Estimates, from a fitted model

For each compound: ML-estimated coefficient of thermal conductivity [W/m·K]; ML-estimated formation enthalpy [eV per atom]; ML-estimated Debye temperature θ_D [kelvin]; ML-estimated melting temperature [K]; ML-estimated bulk modulus B [GPa]
Ba0.6Sr0.4F2 | 3.35 -4.2 308 1568 59
HfCdO3 | 5.3 -2.8 389 2172 168
Rh4DySb12 | 3.29 -0.45 253 1318 98
V6BaSe8 | 1.65 -1.1 281 1700 69
Sr2Li4Si3O10 | 2.09 -3.0 546 1553 82
Ti2Sb | 9.7 -0.58 265 1961 108
NbNdO6Ti | 2.06 -3.3 467 1992 139
Lu2GeO5 | 4.23 -3.2 368 2177 108
Tb10Cs3Cl21O4 | 0.86 -2.8 198 1218 34.5
Sc0.94Yb1.06Si2O7 | 4.80 -3.5 553 2176 157
AlGeSe3 | 2.08 -0.69 218 1024 40.8
YSc2ClO4 | 4.94 -3.7 480 2202 109
Hg3Fe2SO9 | 2.13 -1.2 254 1041 91
Ia-3d La2.97Pb0.03Fe5O12 | 4.35 -2.5 472 1805 143
P4/nmm CeTeSbS2 | 0.66 -1.2 213 1343 46.6
F6Mn3NaO8Sb3 | 2.73 -2.2 397 1237 90